A fitted model's guesses for materials that may not exist (not simulated directly):

ML-DFT (r2SCAN) predicts that the Ga₂AsSb(110)/WN interface has an energy per unit interface area of -0.96 J m⁻².
ML-DFT (r2SCAN) predicts that the AlP(110)/Ag₃In interface has an energy per unit interface area of 0.95 J m⁻².
ML-DFT (r2SCAN) predicts that the CdZnTe₂(110)/VB₂ interface has an energy per unit interface area of 1.73 J m⁻².
ML-DFT (r2SCAN) predicts that the AlN(000-1)/TaTe₂ interface has an energy per unit interface area of 1.92 J m⁻².
ML-DFT (r2SCAN) predicts that ZrB12 on ZnO(0001) has an energy per unit interface area of -1.26 J m⁻².
ML-DFT (r2SCAN) predicts that the H-terminated diamond(110)/WNi₄ interface has an energy per unit interface area of 1.57 J m⁻².
ML-DFT (r2SCAN) gives Mg2Er on BeTe(001) an energy per unit interface area of -0.64 J m⁻².
ML-DFT (r2SCAN) gives the GaSb(110)/YAs interface an energy per unit interface area of 0.58 J m⁻².
ML-DFT (r2SCAN) gives the 6H-SiC(000-1)/Zr₃Ir interface an energy per unit interface area of 0.59 J m⁻².
ML-DFT (r2SCAN) predicts that the GaN(000-1)/BeCu interface has an energy per unit interface area of 0.29 J m⁻².
ML-DFT (r2SCAN) gives the InP(110)/NbPt₂ interface an energy per unit interface area of 0.82 J m⁻².
ML-DFT (r2SCAN) gives the diamond(111)/VIr interface an energy per unit interface area of 3.58 J m⁻².